# A fitted model's guesses for known or invented materials (not calculations)

* Ge(NO$_{3}$)$_{2}$·2H$_{2}$O (P2$_{1}$/c, No. 14): ML-r2SCAN and r2SCAN+rVV10 ε(0) 5.1
* MgPTe$_{3}$ (R$\bar{3}$, No. 148): ML-r²SCAN ε(0) 12